compound & symmetry & system & method & remark & result \\
\hline
K$_4$Ti$_2$SiHg$_4$Se$_4$O$_6$ & P1 & - & ML-r²SCAN+rVV10 & - & ΔH$_f$ -1.8 eV atom⁻¹ \\
orthorhombic CaNb$_2$O$_4$(010)/cubic HoNiSb(110) interface & - & - & ML-r²SCAN+rVV10 with HSE06 band edges & 4f levels left out & valence band step from the substrate to the film -0.1 eV \\
Sn$_2$Co$_2$O$_7$ & C2/c & - & ML-r2SCAN & - & electronic contribution to the dielectric constant from r2SCAN 5.0 \\
BiMn2SnO6 & P1 & Sn migration by the interstitial mechanism, charge: 3, path: the easiest & ML-HSE06 on a learned potential's paths & - & diffusion barrier 1.0 eV \\
C$_{30}$H$_{32}$N$_2$O$_2$S$_2$F$_2$ & P$\bar{1}$ & - & ML-r²SCAN+rVV10 & - & effective mass of electrons 7 m_e \\
P4/mbm RbAlF4(001) on P4/nmm LaSF(001) & - & - & ML-r²SCAN+rVV10 with HSE06 band edges & - & valence band step from the substrate to the film -0.7 eV \\
Fm-3m ThN(111) on R-3 La4Ti3O12(0001) & - & - & ML-r²SCAN+rVV10 with HSE06 band edges & this method failed a lab check & n-type SBH 0.4 eV \\
hexagonal HfB$_2$(10$\bar{1}$1)/cubic ZrRh$_3$(110) interface, lattice match 2 & - & - & ML-r²SCAN+rVV10 & this method failed a lab check & ideal work of separation (W$_{sep}$) 4.6 J/m2 \\